Estimates, from a fitted model

ML-estimated band gap [eV]:
Fe₂AlP₃O₁₂: 3.07
CaEr2S4: 2.92
MoO1.2N0.8: 0.92
TaAl2H6Br3O2 [P-1]: 4.19
Rb2Ba3As4O14: 4.72
Cl₀.₅Si₀.₅: 2.47
Ba₂Ta₀.₉₅Nb₀.₀₅O₃N: 2.06
KF0.1Cl0.9: 8.31